Estimates for ideal, clean interfaces

Compound & Theory & Remark & Work of separation [J/m²] \\
\hline
Pm-3m LaPb3(110) on Pm-3m Ni3Ge(110) & ML-estimated r2SCAN+rVV10 & - & 3.05 \\
film of Ga(010) on Ta-terminated ε-TaN-structured TaN(0001) & ML-estimated r2SCAN+rVV10 & this method has passed no lab check, and failed one on pairs that react & 4.15 \\
Fm-3m YB12(111) on Im-3m Mo(111) & ML-estimated r2SCAN+rVV10 & - & 5.09 \\
α-Al(111) with a cubic LuRh$_{2}$(110) overlayer & ML-estimated r2SCAN+rVV10 & - & 3.91 \\
film of Pt(001) on O-terminated PtCoO$_{2}$(01−11) & ML-estimated r2SCAN+rVV10 & this method has passed no lab check, and failed one on pairs that react & 2.29 \\
film of Be(0001) on β-silicon nitride-structured Si$_{3}$N$_{4}$(10−10) & ML-estimated r2SCAN+rVV10 & this method failed its lab check & 2.07 \\
hexagonal Zr$_{5}$Si$_{3}$(0001) with an orthorhombic PtSi(101) overlayer & ML-estimated r2SCAN+rVV10 & - & 3.59 \\
rhombohedral PdCoO$_{2}$(01-15) with a NaCl-type NdS(100) overlayer & ML-estimated r2SCAN+rVV10 & - & 2.81 \\
orthorhombic Ni$_{3}$B(001) with a fcc Rh(100) overlayer & ML-estimated r2SCAN+rVV10 & - & 5.29 \\
orthorhombic PbO(100) with a tetragonal Zr$_{2}$Ni(110) overlayer & ML-estimated r2SCAN+rVV10 & this method failed a lab check: work of separation & 1.64 \\
hexagonal Sc$_{5}$Si$_{3}$(0001) with a tetragonal Ta$_{2}$B(001) overlayer & ML-estimated r2SCAN+rVV10 & - & 3.42 \\
cubic NaBr(100) with a bcc Mo(110) overlayer & ML-estimated r2SCAN+rVV10 & this method failed a lab check: work of separation & 0.48 \\